Inset: Cd4GdO10Y3; ML-estimated band gap = 3.57 eV.